Q: What does ML-DFT (r2SCAN) give for Ca₆ZnSiRh (C2, #5)?
A: The Drude plasma energy ħΩ_p is 2.05 eV.

Task: estimate the ML-DFT (r2SCAN) result for the (111) surface of LiBa2CO6 (Fm-3m).
Answer: surface energy per unit area 0.47 J/m^2